europium iridium oxide EuIr2O6 in P-31m, No. 162 by ML-DFT-HSE06 → formation energy per atom -1.37 eV per atom